{"compound": "Im-3m Li (110) contact on Cmcm BaCu4S3 (021)", "method": "ML-r²SCAN+rVV10 with HSE06 band edges", "remark": "this method failed a lab check", "electron barrier [eV]": -0.11}
{"compound": "P6/mmm MgB2 (10-11) contact on Fm-3m KBr (100)", "method": "ML-r²SCAN+rVV10 with HSE06 band edges", "remark": "this method failed a lab check", "electron barrier [eV]": 1.30}
{"compound": "Im-3m Fe (100) contact on Pm-3m BaSnO3 (100)", "method": "ML-r²SCAN+rVV10 with HSE06 band edges", "remark": "this method failed a lab check", "electron barrier [eV]": -0.43}
{"compound": "P-3m1 HfTe2(0001) on I41/amd HfSiO4(101)", "method": "ML-r²SCAN+rVV10 with HSE06 band edges", "remark": "this method failed a lab check", "electron barrier [eV]": 5.18}
{"compound": "Fm-3m ZrN (100) contact on P-4m2 InGaAs2 (100) [zincblende (110)]", "method": "ML-r²SCAN+rVV10 with HSE06 band edges", "remark": "this method failed a lab check", "electron barrier [eV]": 0.22}
{"compound": "C2/c Cu6Sn5 (110) contact on P2_1 HfZrO4 (001) [ferroelectric hafnia (100)]", "method": "ML-r²SCAN+rVV10 with HSE06 band edges", "remark": "this method failed a lab check", "electron barrier [eV]": 1.40}
{"compound": "P6_3/mmc Co (10-10) contact on P-3m1 MgI2 (0001)", "method": "ML-r²SCAN+rVV10 with HSE06 band edges", "remark": "this method failed a lab check", "electron barrier [eV]": 0.95}
{"compound": "Fm-3m Au(111) on Fdd2 Au2O3(100)", "method": "ML-r²SCAN+rVV10 with HSE06 band edges", "remark": "this method failed a lab check", "electron barrier [eV]": 1.25}